orthorhombic Sr₂LuSbO₆ [Fdd2]; ML-r2SCAN, averaged at 300 K, over all directions; average effective mass of holes: 3.3 m0
Cs4Ge3PbI8Br4 [Cm]; ML-r2SCAN+rVV10; hole effective mass: 0.187 m0
trigonal RbIrIO₆ [P312]; ML-r2SCAN meta-GGA; hole effective mass: 5.6 m0
monoclinic Zn₂HfGeO₆ [P2₁/c]; ML-r2SCAN+rVV10; hole effective mass: 3.05 m0
CuGa3As2Te2 [C2]; ML-r2SCAN meta-GGA; hole effective mass: 0.38 m0
orthorhombic Cs₂ZnSi₄ [Fddd]; ML-r2SCAN, averaged at 300 K, over all directions; average effective mass of holes: 1.18 m0
monoclinic Co₃O₄Sn₂ [Cm]; ML-r2SCAN+U; hole effective mass: 1.42 m0
hexagonal K₁₂HgTe₃Pb₃S₇ [P6₃mc]; ML-r2SCAN+rVV10; hole effective mass: 2.78 m0
Cr3W2O10 [P42nm]; ML-r2SCAN+U; hole effective mass: 4.4 m0
monoclinic BaSn(PO₄)₂ [C2/c]; ML-r2SCAN meta-GGA; hole effective mass: 3.7 m0
triclinic Na₂MoO₃ [P1̄]; ML-r2SCAN+U; hole effective mass: 4.6 m0
orthorhombic LiAs₃O₈ [Cmmm]; ML-r2SCAN meta-GGA; hole effective mass: 1.66 m0
tetragonal MnTl₇CrPbBr₁₄ [P4̄]; ML-r2SCAN+rVV10; hole effective mass: 5.0 m0
orthorhombic ZnAlCrS₄ [Imma]; ML-r2SCAN meta-GGA; hole effective mass: 1.25 m0
cubic CaMgRuH₆ [F4̄3m]; ML-r2SCAN meta-GGA; hole effective mass: 13.3 m0
cubic NaScCs₂Cl₆ [Fm3̄m]; ML-r2SCAN+rVV10; hole effective mass: 2.32 m0